Rough figures, taken from calculations and perturbed at random

A complex of the Ti_Zr substitutional defect and the Hf_Zr substitutional defect at nearest-neighbour separation in monoclinic ZrO2 was studied in approximate HSE06, where its transition level above valence band (0/-1) equals 3.51 eV.

La on Hf's site next to Zr on Hf's site in monoclinic HfO2 was studied in approximate HSE06, where its ε(+1/0) − E_V equals 0.55 eV.